Predictions of a model fitted to DFT for possibly hypothetical materials.

ML-DD-r2SCANH with spin-orbit coupling run on BeZn4Se5 (I-4) finished: excess of the smallest direct bandgap over the fundamental bandgap at the DD-r2SCANH level = 0.00 eV
ML-r2SCAN+rVV10 run on KNaIn2Cl8 (I-4m2) finished: electron effective mass m_n* (density of states) = 0.5 m0
ML-r2SCAN+rVV10 run on Pnma SrNbO3(010) on I4/mcm Mo2B(101) finished: shortest distance across the interface = 2.1 angstrom
ML-r2SCAN run on MoSi2 (Cmcm), neutral Si vacancy, Si-rich finished: total moment difference (final − initial) = 0.0 μB
ML-r2SCAN run on CdZn7As8O28 (P1) finished: ⟨ω_ph⟩ = 385 1/cm
ML-r2SCAN run on HfPd9Zn2 (P4/mmm) finished: λ at the reflectance dip = 712 nm
ML-r2SCAN run on Tb2Nd2Mn3Cr3Sn3 (Cm) (remark: 4f moments left out) finished: net spin moment = 0.00 μB/atom
ML-r2SCAN run on Gd3Fe7Co7Ir7Pt4W7 (F-43m) finished: optical reflectivity R at 650 nm = 58 %
ML-r2SCAN+rVV10 run on Ca10As3 (R-3m) finished: interband ε_2 at 1.25 eV = 11
ML-r2SCAN+rVV10 run on rock-salt TmN(100)/cubic In2O3(100) junction finished: interfacial dipole = -0.9 eV
ML-r2SCAN+rVV10 run on Nb(110) on N-ended Ta2N(−12−11) (ε-Fe2N structure) finished: interface distance d_int = 1.2 angstrom
ML-r2SCAN+rVV10 run on Cs2PbSe3(001) surface (P-1) finished: estimated surface band gap = 1.5 eV